This document contains no calculations or measurements, only machine-learned estimates of what each named method would give. Some random noise has been added.

Property: pair binding strength (energy by which the neutral pair lies below its separate neutral constituents); system: SiGe, ordered as zinc blende (the real alloy is random) containing interstitial Mn and a single Ni interstitial as nearest neighbours; ML-estimated HSE06 value: 1.1 eV.
System: monolayer MoSe2 with a single Re atom replacing Mo sitting right next to an extra Cu atom on the monolayer; functional: ML-estimated HSE06; binding energy (energy released when two neutral defects form a neutral pair): 1.8 eV.
Our ML-estimated r2SCAN estimate of the interfacial dopant segregation energy for the CuSe2/Si(001) heterointerface hosting Co at an interstitial site (remark: an idealized interface) is about -1.1 eV.
We consider the Ni_i defect and the Ta_i defect side by side in SiGe (F-43m), for which the ML-estimated HSE06 binding energy (cost of moving the two defects far apart, all species neutral) is about 1.00 eV.
